These calculated values have been blurred a little, so none is exact

* monoclinic HfO2 (P21/c), H atom at an interstitial site paired with an O_i interstitial: approximate HSE06 energy released by the reaction H_i(-1) + O_i(-2) → H_i–O_i(-3) 0.13 eV